Estimates, from a fitted model

Columns: ML-estimated bandgap [electron volts]; ML-estimated thermal conductivity [W/(m K)]; ML-estimated Debye temperature [kelvin]; ML-estimated formation enthalpy [eV/at.]
Ge$_2$MgP$_4$Zn is 2.1 16 415 -0.34
CrTiCuO4 (space group Fd-3m) is 1.9 2.6 518 -2.39
LiNO2 is 3.1 2.5 359 -1.00
Cs$_2$SiP$_{1.6}$As$_{0.4}$ is 1.7 1.0 159 -0.61
Nd$_{1.9}$Gd$_{0.1}$Sn$_2$O$_7$ is 4.6 3.2 493 -2.90
Ge$_{0.3}$Sn$_{0.7}$Bi$_4$Te$_7$ is 0.19 0.76 151 -0.21
Ca2CoNa2(SeO)2 is 2.1 1.9 273 -1.92
SrNa$_2$SiS$_4$ is 4.3 1.5 298 -1.56